Every entry in this file is a machine-learned estimate of what the listed functional would return, not a calculated or measured result. Some random noise has been added.

Density functional theory with ML-estimated HSE06 puts the binding energy E$_{b}$ (neutral pair from neutral constituents, isolated defects minus complex) for the Mo–Mg complex (Mo$_{\mathrm{i}}$–Mg$_{\mathrm{Cu}}$) in cuprite (Cu$_{2}$O) at 1.5 eV.
The binding energy of the complex (energy released on pairing) for neutral pair from neutral constituents obtained with ML-estimated HSE06 for a defect pair of interstitial Cr and Ba substituting for Ti in rutile TiO2 (P4_2/mnm) is about 4.63 eV.
Note that the ML-estimated r²SCAN+rVV10 interfacial work of separation (both surfaces relaxed, impurity retained by the one that binds it more strongly) for bixbyite-structured Y2O3(110) coated with Cr(110), with sulfur at a coverage of 0.83 ML at the boundary (remark: this method failed a lab check: a work of adhesion's change between two substrates) is 0.53 J/m2.
For one carbon atom in place of a host Ge atom sitting between the PtGa2 film and the Ge(111) surface (remark: an idealized interface), the dopant segregation energy at the ML-estimated r²SCAN level of theory is 0.4 eV.
We consider the magnesium-on-Ge substitution at the interface of Pd2Ge (Fe2P type) on Ge(111) (remark: an idealized interface), for which the ML-estimated r²SCAN solute segregation energy (energy with the dopant at its preferred interface site less that with it in the semiconductor) is -1.9 eV.
